Neural-network predictions for known or invented materials

[ML-DFT-r2SCAN] BaCu14Hg2As5 in P4/mmm: predicted band-gap energy = 0.00 eV
[ML-r2SCAN+U+rVV10] Rb2VI5F in I4mm: electron effective mass = 3.5 mₑ
[ML-r2SCAN+rVV10] CaVCr2F17 in Pmmm: hole effective mass m_h* = 20.0 mₑ
[ML-DFT-r2SCAN] amorphous HfO2-Al2O3-Ta2O5 (molar ratio 78.8:14.5:6.7) (remark: a learned potential made the glass): ε_s = 16.9
[ML-DFT-r2SCAN] Fr2BaNb2O7 in C2/m: hole effective mass m_h* = 3.5 mₑ
[ML-r2SCAN+rVV10] Al(111)/VC(001) interface (remark: this method failed a lab check): work of separation = 1.85 J/m²
[ML-r2SCAN+D4] Be2GeO4 in I-4: ΔE_f = -2.46 eV/atom
[an ML model of a dielectric-dependent hybrid + SOC] K0.5Na0.5NbO3–LaScO3 heterointerface, pseudomorphic on LaScO3(001) (remark: this method failed a lab check): valence band step from the second layer to the first layer = 0.29 eV
[ML-DFT-r2SCAN] LaTl2PuO2Te2 in P4mm: predicted band-gap energy = 0.56 eV
[ML-DFT-r2SCAN] Li3AuTiAlAs3(310) surface in C222_1: ionization energy = 4.11 eV
[ML-DFT-r2SCAN] Se in Ag at 500 K: ΔG_seg at grain boundaries = -0.34 eV
[ML-DFT-r2SCAN] Mg3Au6Mn(21-1) surface in P2_1/m: surface energy γ = 0.94 J/m²
[an ML model of the study of adsorption in HSE06 (starting from r2SCAN's structures)] SrIr2Al3(20-21) surface in P6/mmm: ΔE_H* (HSE06) = -0.72 eV
[ML-DD-RSH-CAM] stibiotantalite (TaSbO4), native Ta interstitial (remark: further charges may be stable): acceptor ionization energy (0/−) = 3.96 eV
[ML-r2SCAN+rVV10 with HSE06 band edges] CrSi2(10-10) [P6_222] with a Cu(100) [Fm-3m] overlayer (remark: this method failed a lab check): E_c − E_F at the interface = 1.14 eV
[ML-r2SCAN+rVV10] K2ZnCl4 in Pnma: hole effective mass m_h* = 2.79 mₑ